# Estimates from a network trained on simulations for known or invented materials

ML-r2SCAN with hybrid band edges run on amorphous Ga0.6Ho0.4O1.5 on GaN (remark: a learned potential made the glass; this method failed a lab check; 4f levels left out) finished: CBO (Ga₀.₆Ho₀.₄O₁.₅ relative to GaN) = 0.83 eV